Surrogate-model predictions

Crystal; Functional; Remark; Work of separation W_sep [J/m^2]
Im-3m Ta(110) on Fm-3m CsF(100); ML-estimated r²SCAN+rVV10; this method failed a lab check: work of separation; 0.56